Neural-network predictions

Task: estimate the ML-r²SCAN result for Sr2SnIr2RuAu3 (C2).
Answer: interband part of Im ε(ω) at a photon energy of 1 eV 30.5